Surrogate-model predictions

{"compound": "ZrN (zirconium mononitride)", "space_group": "No. 225", "system": "nitrogen-vacancy-assisted migration of nitrogen-site palladium, rock-salt", "method": "estimated r²SCAN", "migration barrier [eV]": 3.67}
{"compound": "SiC", "space_group": "F-43m", "system": "vanadium migration by the vacancy mechanism, 3C, on C's site, paired with a vacancy of C, charge -2", "method": "ML-predicted r²SCAN", "migration barrier [eV]": 4.49}
{"compound": "GaP (gallium(III) phosphide)", "space_group": "No. 216", "system": "Hf_i diffusion, zinc-blende, +4 charge state", "method": "ML-predicted HSE06", "migration barrier [eV]": 2.36}
{"compound": "NiSi (nickel monosilicide)", "space_group": "No. 62", "system": "silicon-vacancy-assisted migration of silicon-site cobalt, orthorhombic", "method": "ML-estimated r²SCAN", "migration barrier [eV]": 1.79}
{"compound": "AlN (aluminium nitride)", "space_group": "No. 186", "system": "aluminum-vacancy-assisted migration of aluminum-site manganese, wurtzite, -2 charge state", "method": "surrogate r²SCAN", "migration barrier [eV]": 2.59}
{"compound": "Rh (metallic rhodium)", "space_group": "No. 225", "system": "rhodium-vacancy-assisted migration of rhodium-site rhenium, fcc", "method": "ML-predicted r²SCAN", "migration barrier [eV]": 2}
{"compound": "TaC (tantalum monocarbide)", "space_group": "No. 225", "system": "tantalum-vacancy-assisted migration of tantalum-site tin, rock-salt", "method": "ML-predicted r²SCAN", "migration barrier [eV]": 4.86}
{"compound": "GaSb (gallium(III) antimonide)", "space_group": "No. 216", "system": "Si_i diffusion, zinc-blende, neutral", "method": "ML-predicted r²SCAN", "migration barrier [eV]": 0.6}
{"compound": "ZnSe", "space_group": "F-43m", "system": "W migration by the interstitial mechanism, zinc-blende, charge 0", "method": "estimated HSE06", "migration barrier [eV]": 1.18}
{"compound": "GeO2", "space_group": "P3121", "system": "B migration by the interstitial mechanism, α-quartz, charge -1", "method": "estimated HSE06", "migration barrier [eV]": 2.23}
{"compound": "YF3 (yttrium trifluoride)", "space_group": "No. 62", "system": "Pt_i diffusion, orthorhombic, neutral", "method": "surrogate HSE06", "migration barrier [eV]": 1.09}
{"compound": "BN (boron nitride)", "space_group": "No. 194", "system": "Cu_i diffusion, hexagonal, +2 charge state", "method": "estimated r²SCAN", "migration barrier [eV]": 0.22}
{"compound": "CaF2 (calcium difluoride)", "space_group": "No. 225", "system": "Pt_i diffusion, fluorite-type, neutral", "method": "ML-estimated HSE06", "migration barrier [eV]": 1.01}
{"compound": "Cu2O", "space_group": "Pn-3m", "system": "Pd migration by the interstitial mechanism, cuprite, charge 0", "method": "estimated r²SCAN", "migration barrier [eV]": 0.56}
{"compound": "TaN (tantalum mononitride)", "space_group": "No. 187", "system": "nitrogen-vacancy-assisted migration of nitrogen-site magnesium, WC-type", "method": "ML-r²SCAN", "migration barrier [eV]": 4.59}
{"compound": "HfO2 (hafnium dioxide)", "space_group": "No. 14", "system": "Ru_i diffusion, monoclinic, +4 charge state", "method": "ML-r²SCAN", "migration barrier [eV]": 3.2}
{"compound": "SiO2 (silicon dioxide)", "space_group": "No. 154", "system": "interstitial vanadium diffusion, α-quartz, neutral", "method": "estimated r²SCAN", "migration barrier [eV]": 0.81}
{"compound": "BAs (boron monoarsenide)", "space_group": "No. 216", "system": "boron-vacancy-assisted migration of boron-site germanium, zinc-blende, neutral", "method": "surrogate r²SCAN", "migration barrier [eV]": 3.72}
{"compound": "InGaZnO4", "space_group": "P2/m", "system": "Nb migration by the interstitial mechanism, ordered crystalline, charge +2", "method": "ML-estimated HSE06", "migration barrier [eV]": 1.24}
{"compound": "La2O3", "space_group": "P-3m1", "system": "Se migration by the vacancy mechanism, hexagonal, on O's site, paired with a vacancy of O, charge 0", "method": "estimated r²SCAN", "migration barrier [eV]": 2.95}
{"compound": "In2O3", "space_group": "Ia-3", "system": "Ga migration by the interstitial mechanism, bixbyite, charge +1", "method": "ML-predicted r²SCAN", "migration barrier [eV]": 1.14}
{"compound": "Ge", "space_group": "Fd-3m", "system": "Cl migration by the interstitial mechanism, diamond-cubic, charge -1", "method": "ML-HSE06", "migration barrier [eV]": 1.28}
{"compound": "ZnTe (zinc telluride)", "space_group": "No. 216", "system": "tellurium-vacancy-assisted migration of tellurium-site sulfur, zinc-blende, -2 charge state", "method": "surrogate r²SCAN", "migration barrier [eV]": 2.14}
{"compound": "C (carbon)", "space_group": "No. 227", "system": "Zr_i diffusion, diamond-cubic, +2 charge state", "method": "ML-r²SCAN", "migration barrier [eV]": 2.65}